compound, symmetry, system, functional, remark, result
Mg6PdZn, I4/mmm, -, ML-r2SCAN, -, bulk modulus B 52 GPa
Mg4Te3Se, P2/c, -, ML-r2SCAN+rVV10, -, formation energy from the elements -1.10 eV per atom
amorphous Se56Sr37Ti7 oxide, -, -, an ML model of a learned potential, -, mass density 3.99 g/cm^3
TmTl(100) on top of MgPSe3(0001), -, -, ML-r2SCAN+rVV10 with HSE06 band edges, this method failed a lab check; 4f levels left out, Schottky barrier height for electrons 1.44 eV
Ga64Cu, R-3m, -, ML-r2SCAN, -, bulk modulus B 64 GPa
amorphous Zr48Ge26Hf18Si8 oxide, -, -, ML-r2SCAN with HSE06's shift, a learned potential made the glass; this method failed a lab check, estimated band gap energy by the Tauc method 5.29 eV
"junction between YGaO3 and Pb0.5Ca0.5HfO3, strained to CaHfO3 (001)", -, -, an ML model of a dielectric-dependent hybrid with spin–orbit coupling, this method failed a lab check, VBM of YGaO3 relative to Ca0.5Pb0.5HfO3 -1.12 eV
La2O2Te, I4/mmm, S_Te, ML-DD-RSH-CAM, further charges may be stable, charge-state transition level (+/0) referenced to the VBM 0.16 eV